Estimates from a network trained on simulations for materials that may not exist

compound; space group; system; method; remark; result
orthorhombic Sc8RuCu2; Pnnm; -; ML-r2SCAN; -; estimated band gap 0.00 eV
amorphous In0.43Bi0.36Ga0.21Ox; -; -; ML-r2SCAN+rVV10; a learned potential made the glass; formation energy -1.67 eV/atom
amorphous Ti32Zr29Hf20La19 oxide; -; -; ML-r2SCAN; a learned potential made the glass; static dielectric constant 24.0
monoclinic Bi2(SeO4)3; C2/c; -; ML-r2SCAN; -; mean linear thermal expansion at 300 K 11.7 ppm/K
tetragonal Mg8Cd8Zn15BeSe32; P-4; -; ML-HSEsol; -; estimated band gap 2.39 eV
orthorhombic Sc2W3Ge4; Pnma; -; ML-r2SCAN; -; shear modulus 93 GPa
trigonal platinum(IV) oxide (PtO2); P-3m1; As dopant on a Pt site (As_{Pt}); an ML model of the study of a defect (r2SCAN+rVV10, against HSE06's band edges, with one trapped carrier's self-interaction removed); further charges may be stable; defect's formation energy in mid-gap, under the growth that favours it 0.91 eV
Sc3ZrIr4; R-3m; -; ML-r2SCAN, from the Fermi surface; -; mean plasma frequency 5.17 eV